At the ML-r2SCAN+D4 level, BaInNi7As4 (Pmmn, no. 59) shows an E_f of -0.44 eV/atom. At the ML model of the study of adsorption in HSE06+D4 (starting from r2SCAN's structures) level, the Th3Pa(130) surface (Cmmm, no. 65) shows an energy of adsorption of OH from the D4-corrected HSE06 hybrid functional of -2.11 eV. According to ML-r2SCAN meta-GGA, the (101) surface of ThRu4As10P2 (Imm2) has a specific surface energy of 1.25 J m-2. At the ML-r2SCAN meta-GGA level, Sr3Pd2Cu2Ge4 (Immm) shows an E_f of -0.61 eV/atom. According to ML-r2SCAN meta-GGA, the ScP–H-terminated diamond(110) interface has a γ_int of 0.64 J m-2. According to ML-r2SCAN meta-GGA, Sr2Pd3O8 (C2/m, no. 12) has an effective mass (holes) of 3.8 m_0. At the ML-r2SCAN meta-GGA level, the Sc6Ir5Sn(103) surface (Immm, no. 71) shows a specific surface energy of 1.59 J m-2. According to ML-HSE06 hybrid DFT, LiZnNiF6 (P42nm) has an ε∞ of 2.72. According to ML-r2SCAN meta-GGA, the MgAl3As3Te(010) surface (Pmn21, no. 31) has a specific surface energy of 0.48 J m-2. According to ML-r2SCAN with HSE06's shift, amorphous 83SiO2–13.6Al2O3–3.4MgO (mol%) (remark: a learned potential made the glass; this method failed a lab check) has a predicted optical band gap Eg from the Tauc plot of 6.75 eV. At the ML-r2SCAN+rVV10 level, the SrAl4O7(100)/InP(110) interface (remark: this method failed a lab check) shows an ideal work of separation of 0.63 J m-2. At the ML-r2SCAN+rVV10 with HSE06 band edges level, F-43m ScPtSb(100) on Pnma Ca2Ge(100), fit 2 shows a valence band lineup (ScPtSb measured from Ca2Ge) of 0.41 eV. At the ML-r2SCAN+U level, Sr4Bi4Mn2Nb4O23 (C2/m, no. 12) (T = 300 K) shows an isotopically pure κph of 1.88 W/m-K. According to ML-r2SCAN meta-GGA, the YSe–4H-SiC(000-1) interface has a γ_int of 1.45 J m-2. According to ML-HSE06 hybrid DFT, Ca3Cd2O5 (C2/m, no. 12) has an E_f of -2.25 eV/atom. At the ML-r2SCAN meta-GGA level, Ta2Zr2C3 (C2/c) shows a G of 150 GPa. According to ML-r2SCAN meta-GGA, Ba3Al3In8Ag3Au4 (R-3m) has an E_f of -0.40 eV/atom. According to ML-r2SCAN+rVV10, the PtGaSn(001) surface (P4/nmm, no. 129) has a specific surface energy of 1.02 J m-2. At the ML-HSE06 hybrid DFT level, Rb2(N3)I (P4/mbm, no. 127) shows a predicted bandgap of 5.20 eV. At the ML-r2SCAN+rVV10 level, two-layer NiTe (remark: this method failed a lab check) shows a W_sep of 0.607 J m-2. At the ML-DD-RSH-CAM level, a Se atom occupying a Sb lattice site in SbAsO4 (P21/m, no. 11) (remark: further charges may be stable) shows a (0/+1) CTL above the VBM of 3.10 eV. According to ML-r2SCAN+rVV10, Mg3SnTe2F6 (P-3m1) has an electron effective mass m* of 0.42 m_0. According to ML-r2SCAN meta-GGA, Lu3Ni2Pd (P4/mmm, no. 123) has an incompressibility of 108 GPa. According to an ML model of a dielectric-dependent hybrid with spin–orbit coupling, LaGa0.25Sc0.75O3/SrSnO3 on KTaO3(001) (remark: this method failed a lab check) has a valence band lineup (LaGa0.25Sc0.75O3 measured from SrSnO3) of 0.73 eV. According to ML-r2SCAN meta-GGA, TiPdNi (P-62m, no. 189) (remark: without LO-TO splitting) has a maximum zone-center phonon frequency (no LO-TO splitting) of 275 cm^-1. At the ML-DD-RSH-CAM level, Sc10Si2O19 (Pm, no. 6) shows a predicted bandgap of 6.89 eV. At the ML-r2SCAN meta-GGA level, NaAu(IO3)4 (P1, no. 1) shows an incompressibility of 25.1 GPa. At the ML-RPBE level, the (041) surface of Rh5As3 (Pbam) shows a DFT (RPBE) adsorption energy for H* of -0.43 eV. At the ML-r2SCAN+U level, ZnNi3O4 (P-3m1, no. 164) shows an effective mass (holes) of 2.16 m_0. According to ML-r2SCAN meta-GGA, amorphous 91.9SiO2–4.3La2O3–3.8Al2O3 (mol%) (remark: a learned potential made the glass) has a static relative permittivity εr of 5.16. According to ML-r2SCAN+rVV10 with HSE06 band edges, an Au(111)/Bi2TeO6(010) stack (remark: this method failed a lab check) has an Ec − EF at the interface of 0.57 eV. According to ML-r2SCAN on a learned potential's paths, Ra interstitial migration in RaTiO3 (Pm-3m, no. 221) (ion charge: 2, path: the easiest) has a migration barrier of 0.37 eV.